# Machine-learning estimates

amorphous Sc0.5Ti0.5O1.07N0.46 on monolayer WSe2 was studied in ML-r2SCAN with hybrid band edges (remark: a learned potential made the glass; this method failed a lab check), where its conduction-edge offset (barrier for electrons) equals 0.49 eV.
Within ML-r2SCAN with HSE06 band edges, Li on Ti's site in Mg6TiO8 (space group Fm-3m) (in the growth that favours it most) (remark: further charges may be stable) is found to have a formation energy (EF = Eg/2) of 2.46 eV.
The Co(Al) defect in zinc-blende aluminum nitride was studied in ML-r2SCAN with HSE06 band edges (remark: further charges may be stable), where its (0/-) charge transition level above the VBM equals 2.76 eV.
H5Ir2Mg2 (space group P4/mmm) was studied in ML-r²SCAN, where its estimated band gap Eg equals 0.00 eV.
tetragonal PbClF(001) on a cubic Po(100) substrate was studied in ML-r2SCAN+rVV10 (remark: this method failed a lab check), where its interfacial work of separation equals 0.30 J m⁻².
Pd5Pt4Sm (space group P4/m) was studied in ML-r²SCAN, where its Drude plasma frequency calculated with r2SCAN equals 3.67 eV.
LaNi5Al7 (space group Imm2) was studied in ML-r²SCAN, where its plasma frequency equals 3.01 eV.
Within ML-r2SCAN+rVV10, Fm-3m Au(110) on P63/mcm Zr5Al3C(0001) (remark: this method failed a lab check) is found to have an interfacial work of separation of 3.92 J m⁻².
amorphous Zr50Ta26Fe24 oxide was studied in ML-r2SCAN with HSE06's shift (remark: a learned potential made the glass; this method failed a lab check), where its estimated Tauc gap equals 4.46 eV.
The (11-21) facet of Gd6NiTe2 (space group P-62m) was studied in ML-r²SCAN, where its surface energy γ equals 0.84 J m⁻².
Ce4Se2Te (space group Cmcm) was studied in ML-r²SCAN, where its formation enthalpy equals -1.65 eV per atom.
V(Y) migration in K3S9ScTl2Y2 (space group Imm2) (ion charge: 1, path: the easiest) was studied in ML-r2SCAN on a learned potential's paths, where its diffusion barrier equals 1.56 eV.